Machine-learning estimates, not calculations

ML-estimated r2SCAN+rVV10 run on I4/m CsAgO(110) on P-3m1 Sm2O2Se(01-11) finished: W_sep = 0.5 J m-2
ML-estimated r2SCAN+rVV10 run on YGa₂(0001) on a Ba₂HfS₄(001) substrate (remark: this method failed a lab check: work of separation) finished: W_sep = 1.2 J m-2
ML-estimated r2SCAN+rVV10 run on Mo₂GaC(0001) on an Au(110) substrate finished: W_sep = 3.5 J m-2
ML-estimated r2SCAN+rVV10 run on VTc(111) on a Ru₇B₃(0001) substrate finished: W_sep = 5.5 J m-2